## Bi3In4NO14Rb2 (No. 1)
ML-r²SCAN + SOC results
spin-splitting parameter α of the conduction band: 0.1226 eV Å

## Cd2Ge2Se2SnTe3 (No. 156)
ML-r²SCAN + SOC results
spin-splitting parameter α of the conduction band: 0.5932 eV Å

## F3Gd (No. 194)
ML-r²SCAN + SOC results
spin-splitting parameter α of the conduction band: 0.0000 eV Å

## C14H14Cl2N4Pb (No. 176)
ML-r²SCAN + SOC results
spin-splitting parameter α of the conduction band: 0.0000 eV Å

## BiO10Ti2Y3 (No. 61)
ML-r²SCAN + SOC results
spin-splitting parameter α of the conduction band: 0.0000 eV Å

## Ag2F6Hf (No. 15)
ML-r²SCAN + SOC results
spin-splitting parameter α of the conduction band: 0.0000 eV Å

## F3Sc (No. 185)
ML-r²SCAN + SOC results
spin-splitting parameter α of the conduction band: 0.0459 eV Å

## C36H16F4O2 (No. 2)
ML-r²SCAN + SOC results
spin-splitting parameter α of the conduction band: 0.0000 eV Å

## CdGdOSb (No. 129)
ML-r²SCAN + SOC results
spin-splitting parameter α of the conduction band: 0.0000 eV Å

## RbS4SrTa (No. 11)
ML-r²SCAN + SOC results
spin-splitting parameter α of the conduction band: 0.0000 eV Å

## F3ITh (No. 62)
ML-r²SCAN + SOC results
spin-splitting parameter α of the conduction band: 0.0000 eV Å

## CaLi3N3Ta (No. 148)
ML-r²SCAN + SOC results
spin-splitting parameter α of the conduction band: 0.0000 eV Å

## CdIn2S4 (No. 121)
ML-r²SCAN + SOC results
spin-splitting parameter α of the conduction band: 0.0635 eV Å

## CsAlCl4 (P21/m)
ML-r²SCAN + SOC results
spin-splitting parameter α of the conduction band: 0.0000 eV Å

## N2Sr2Te (No. 15)
ML-r²SCAN + SOC results
spin-splitting parameter α of the conduction band: 0.0000 eV Å

## La2Bi2PdPtS10 (P1)
ML-r²SCAN + SOC results
spin-splitting parameter α of the conduction band: 0.4771 eV Å

## Sr3ZnRu2O8 (P-3m1)
ML-r²SCAN + SOC results
spin-splitting parameter α of the conduction band: 0.0000 eV Å

## S3SiTeZr (No. 31)
ML-r²SCAN + SOC results
spin-splitting parameter α of the conduction band: 0.1052 eV Å

## LiBC2O6 (I-42d)
ML-r²SCAN + SOC results
spin-splitting parameter α of the conduction band: 0.0015 eV Å

## ClIn2S4Tl (No. 12)
ML-r²SCAN + SOC results
spin-splitting parameter α of the conduction band: 0.0000 eV Å

## LaNbO8Se2 (No. 64)
ML-r²SCAN + SOC results
spin-splitting parameter α of the conduction band: 0.0000 eV Å

## B4MoY (No. 55)
ML-r²SCAN + SOC results
spin-splitting parameter α of the conduction band: 0.0000 eV Å

## MgO3Sr (No. 12)
ML-r²SCAN + SOC results
spin-splitting parameter α of the conduction band: 0.0000 eV Å

## Br2Rb (No. 12)
ML-r²SCAN + SOC results
spin-splitting parameter α of the conduction band: 0.0000 eV Å